Estimated by a model fitted to DFT

Task: estimate the estimated r²SCAN+rVV10 result for a tetragonal Nb5Si3(101)/hexagonal HfB2(11-20) junction.
Answer: work of separation (WoS) 4.44 J/m2

Q: What does estimated r²SCAN+rVV10 give for a hexagonal Ti2AlN(0001)/orthorhombic PdGe(011) junction?
A: The work of separation (WoS) is 3.47 J/m2.

Q: What does estimated r²SCAN+rVV10 give for Fm-3m RbI(100) on P4/mmm K2PdCl4(001)?
A: The work of separation (WoS) is 0.28 J/m2.

Task: estimate the estimated r²SCAN+rVV10 result for Al(001) on MoC(10−10) (tungsten carbide structure) (remark: this method has passed no lab check, and failed one on pairs that react).
Answer: interfacial cleavage energy 3.63 J/m2

Q: What does estimated r²SCAN+rVV10 give for a cubic ScPt3(110)/monoclinic LaTaO4(100) junction (remark: this method failed a lab check: work of separation)?
A: The work of separation (WoS) is 1.87 J/m2.

Task: estimate the estimated r²SCAN+rVV10 result for Pnma BaI2(001) on R-3c NaNO3(0001).
Answer: work of separation (WoS) 0.46 J/m2

Task: estimate the estimated r²SCAN+rVV10 result for Fm-3m CoSi2(110) on P6/mmm NdGa2(0001).
Answer: work of separation (WoS) 3.1 J/m2

Task: estimate the estimated r²SCAN+rVV10 result for an orthorhombic NbB(001)/monoclinic Ti8Se3(001) junction.
Answer: work of separation (WoS) 3.94 J/m2

Task: estimate the estimated r²SCAN+rVV10 result for a cubic SiC2N4(100)/tetragonal AgInTe2(001) junction.
Answer: work of separation (WoS) 1.55 J/m2

Task: estimate the estimated r²SCAN+rVV10 result for an orthorhombic V2C(110)/tetragonal ZrH2(101) junction.
Answer: work of separation (WoS) 2.91 J/m2

Task: estimate the estimated r²SCAN+rVV10 result for an orthorhombic GeS(001)/tetragonal KAgO(110) junction.
Answer: work of separation (WoS) 0.36 J/m2

Task: estimate the estimated r²SCAN+rVV10 result for a tetragonal In(001)/orthorhombic Cu3Sn(100) junction.
Answer: work of separation (WoS) 1.44 J/m2

Task: estimate the estimated r²SCAN+rVV10 result for P-3m1 TiSe2(0001) on P6/mmm YCu5(0001).
Answer: work of separation (WoS) 1.71 J/m2

Q: What does estimated r²SCAN+rVV10 give for a cubic LaPt2(110)/orthorhombic Sb2S3(100) junction (remark: this method failed a lab check: work of separation)?
A: The work of separation (WoS) is 1.72 J/m2.

Q: What does estimated r²SCAN+rVV10 give for an orthorhombic NiB(010)/tetragonal Ni3P(100) junction?
A: The work of separation (WoS) is 3.26 J/m2.

Task: estimate the estimated r²SCAN+rVV10 result for the Ni(001)/B-terminated Ta2B(001) interface (remark: this method has passed no lab check, and failed one on pairs that react).
Answer: interfacial cleavage energy 4.92 J/m2

Q: What does estimated r²SCAN+rVV10 give for a hexagonal BN(0001)/trigonal BeF2(01-11) junction?
A: The work of separation (WoS) is 0.28 J/m2.

Q: What does estimated r²SCAN+rVV10 give for an orthorhombic PdF4(010)/orthorhombic BaSiO3(001) junction?
A: The work of separation (WoS) is 1.04 J/m2.

Q: What does estimated r²SCAN+rVV10 give for a cubic Lu2O3(110)/cubic BeSe(110) junction?
A: The work of separation (WoS) is 1.89 J/m2.

Task: estimate the estimated r²SCAN+rVV10 result for the Ir(001)/Zr-terminated CaZrO3(010) interface (remark: this method failed a lab check: a work of adhesion's change between two substrates).
Answer: interfacial cleavage energy 1.84 J/m2

Task: estimate the estimated r²SCAN+rVV10 result for the Mo(110)/Sr-terminated SrSnO3(010) interface (remark: this method failed a lab check: a work of adhesion's change between two substrates).
Answer: interfacial cleavage energy 1.25 J/m2

Q: What does estimated r²SCAN+rVV10 give for the NiAl(110)/ZnWO4(010) interface (remark: this method failed a lab check: a work of adhesion's change between two substrates)?
A: The interfacial cleavage energy is 1.05 J/m2.

Task: estimate the estimated r²SCAN+rVV10 result for Imm2 Cu2SnTe3(121) on I4/mcm Ta5Ge3(110).
Answer: work of separation (WoS) 2.48 J/m2

Q: What does estimated r²SCAN+rVV10 give for a cubic VTc(100)/rhombohedral RbSmO2(10-14) junction (remark: this method failed a lab check: work of separation)?
A: The work of separation (WoS) is 1.48 J/m2.